Surrogate-model predictions

We ran ML-DFT-HSE06 on a Fe–Ti defect pair (Fe_Zr–Ti_Hf) in HfZrO4 (hafnium zirconate) [#7] (an ordered alloy) and found that its binding energy (positive if they attract) (Fermi level at the conduction band's bottom) is -0.77 eV. When W on Hf's site next to interstitial vanadium (V, which isn't a vacancy) in HfO2 [Pca21] is calculated with ML-DFT-HSE06, the binding energy (positive if they attract) (W_Hf(0) + vanadium_i(+1) → W_Hf–vanadium_i(+1)) is 0.76 eV. When a P–W defect pair (P_O–W_Zr) in m-zirconium oxide is calculated with ML-estimated DFT-HSE06, the binding energy (positive if they attract) (P_O(-1) + W_Zr(-1) → P_O–W_Zr(-2)) is 0.54 eV. When a Cl–O defect pair (Cl_Se–O_Se) in zinc-blende ZnSe [#216] is calculated with ML-predicted DFT-HSE06, the binding energy (positive if they attract) (Cl_Se(+1) + O_Se(0) → Cl_Se–O_Se(+1)) is 0.15 eV. We ran ML-predicted DFT-HSE06 on a P–vacancy defect pair (P_C–v_C) in 4H-carborundum [#186] and found that its binding energy (positive if they attract) (P_C(+1) + v_C(-2) → P_C–v_C(-1)) is 1.9 eV. We ran ML-estimated DFT-HSE06 on a Si–Zn defect pair (Si_Ge–Zn_Ge) in rutile germanium oxide [#136] and found that its binding energy (positive if they attract) (Fermi level at the conduction band's bottom) is 0.15 eV. When an As–Ga defect pair (As_O–Ga_i) in β-gallia is calculated with ML-predicted DFT-HSE06, the binding energy (positive if they attract) (As_O(+3) + Ga_i(+3) → As_O–Ga_i(+6)) is -1.71 eV. We ran ML-predicted DFT-HSE06 on a Zn–Zr defect pair (Zn_Si–Zr_Si) in beta-trisilicon tetranitride and found that its binding energy (positive if they attract) (Zn_Si(-2) + Zr_Si(-1) → Zn_Si–Zr_Si(-3)) is -0.94 eV. When a Cl–Co defect pair (Cl_i–Co_i) in zinc-blende gallium(III) phosphide [#216] is calculated with ML-DFT-HSE06, the binding energy (positive if they attract) (Cl_i(0) + Co_i(+1) → Cl_i–Co_i(+1)) is 0.47 eV. We ran estimated DFT-HSE06 on a Na–P defect pair (Na_In–P_In) in bixbyite indium sesquioxide and found that its binding energy (positive if they attract) (Na_In(-1) + P_In(+2) → Na_In–P_In(+1)) is 1.6 eV. When a Ca–Hf defect pair (Ca_Ga–Hf_Ga) in hexagonal gallium(III) nitride is calculated with ML-DFT-HSE06, the binding energy (positive if they attract) (between neutral defects) is 3.28 eV. We ran ML-DFT-HSE06 on an As–Hf defect pair (As_O–Hf_Si) in alpha-quartz silicon dioxide [#154] and found that its binding energy (positive if they attract) (between neutral defects) is 0.4 eV. We ran surrogate DFT-HSE06 on a Mg–Mg defect pair (Mg_Si–Mg_Si) in sinoite (disilicon dinitride oxide) and found that its binding energy (positive if they attract) (between neutral defects) is 2.17 eV. When a Te–Ti defect pair (Te_As–Ti_Ga) in zinc-blende gallium(III) arsenide is calculated with ML-predicted DFT-HSE06, the binding energy (positive if they attract) (Te_As(+1) + Ti_Ga(+1) → Te_As–Ti_Ga(+2)) is -0.31 eV. When an Y–F defect pair (Y_Zn–F_i) in InGaZnO4 (indium gallium zinc oxide) [#10] (an ordered alloy) is calculated with ML-DFT-HSE06, the binding energy (positive if they attract) (Y_Zn(+1) + F_i(-1) → Y_Zn–F_i(0)) is 0.93 eV. When Li on Al's site next to P on Al's site in α-Al2O3 [R-3c] is calculated with ML-DFT-HSE06, the binding energy (positive if they attract) (Fermi level at mid-gap) is 2.18 eV. When W on Ti's site next to interstitial Co in tetragonal SrTiO3 [I4/mcm] is calculated with ML-estimated DFT-HSE06, the binding energy (positive if they attract) (W_Ti(+2) + Co_i(+2) → W_Ti–Co_i(+4)) is -0.17 eV. When interstitial Cu paired with interstitial vanadium in alpha-germanium is calculated with estimated DFT-HSE06, the binding energy (positive if they attract) (Cu_i(+1) + vanadium_i(+1) → Cu_i–vanadium_i(+2)) is 0.12 eV. We ran ML-estimated DFT-HSE06 on a Se–Co defect pair (Se_Si–Co_i) in diamond cubic elemental silicon [#227] and found that its binding energy (positive if they attract) (Fermi level at mid-gap) is 0.23 eV. When a substitutional Be dopant paired with interstitial vanadium in cubic diamond (carbon) is calculated with estimated DFT-HSE06, the binding energy (positive if they attract) (Be_C(0) + vanadium_i(+2) → Be_C–vanadium_i(+2)) is 4.41 eV. We ran surrogate DFT-HSE06 on Be on Cu's site next to Li on Cu's site in Cu2O [Pn-3m] and found that its binding energy (positive if they attract) (between neutral defects) is 0.13 eV. We ran ML-DFT-HSE06 on a F–Sn defect pair (F_O–Sn_Mg) in MgO (magnesia) [#225] and found that its binding energy (positive if they attract) (F_O(+1) + Sn_Mg(+2) → F_O–Sn_Mg(+3)) is -1.13 eV. We ran estimated DFT-HSE06 on a Cl–Fe defect pair (Cl_N–Fe_Al) in wurtzite aluminium nitride and found that its binding energy (positive if they attract) (between neutral defects) is 2.94 eV. We ran surrogate DFT-HSE06 on a Zn–Li defect pair (Zn_Sn–Li_i) in cassiterite (stannic oxide) and found that its binding energy (positive if they attract) (Fermi level at the valence band's top) is 0.08 eV. When a P–H defect pair (P_O–H_i) in anatase (titania) is calculated with ML-DFT-HSE06, the binding energy (positive if they attract) (P_O(+7) + H_i(+1) → P_O–H_i(+8)) is -0.3 eV. When O on S's site next to interstitial Cl in 2H-MoS2 [P63/mmc] is calculated with ML-predicted DFT-HSE06, the binding energy (positive if they attract) (O_S(0) + Cl_i(-1) → O_S–Cl_i(-1)) is 0.6 eV. We ran estimated DFT-HSE06 on a Hf–vacancy defect pair (Hf_Al–v_As) in zinc-blende aluminium arsenide [#216] and found that its binding energy (positive if they attract) (Fermi level at the conduction band's bottom) is 1.45 eV. When a Fe–Ni defect pair (Fe_i–Ni_i) in wurtzite zinc(II) oxide is calculated with ML-estimated DFT-HSE06, the binding energy (positive if they attract) (Fermi level at the valence band's top) is -1.85 eV. When a N–vacancy defect pair (N_P–v_In) in zinc-blende indium(III) phosphide [#216] is calculated with ML-estimated DFT-HSE06, the binding energy (positive if they attract) (Fermi level at the valence band's top) is 0.28 eV. We ran surrogate DFT-HSE06 on a Be–Cd defect pair (Be_Cd–Cd_i) in zinc-blende cadmium(II) telluride and found that its binding energy (positive if they attract) (Be_Cd(0) + Cd_i(+2) → Be_Cd–Cd_i(+2)) is 0.28 eV. We ran ML-predicted DFT-HSE06 on Ba on Hf's site next to Y on Hf's site in HfSiO4 [I41/amd] and found that its binding energy (positive if they attract) (Ba_Hf(-1) + Y_Hf(-1) → Ba_Hf–Y_Hf(-2)) is -0.24 eV. When an Al–Cu defect pair (Al_B–Cu_i) in cubic boron monoarsenide [#216] is calculated with ML-predicted DFT-HSE06, the binding energy (positive if they attract) (Al_B(0) + Cu_i(+1) → Al_B–Cu_i(+1)) is 0.21 eV.